Estimates from a network trained on simulations for possibly hypothetical materials.

We ran ML-HSE06 on Be4Al10In2PdO24 [C2/m] and found that its high-frequency relative permittivity is 3.39.

When the (001) surface of AlTi2TaO8 [P2/m] is calculated with ML-r²SCAN, the ionization energy is 7.82 eV.

When W2MoAl [Ama2, No. 40] is calculated with ML-r²SCAN, the Drude plasma energy ħΩ_p is 4.38 eV.

We ran ML-r2SCAN+rVV10 on Al4As2Se3 [P1] (remark: without LO-TO splitting) and found that its ω_max(Γ) is 422 cm-1.